Estimates for ideal, clean interfaces

At the ML-estimated r²SCAN+rVV10 level, WC-type ZrTe(11-20) deposited on fcc Cu(100) shows an interfacial work of separation of 2.06 J/m2.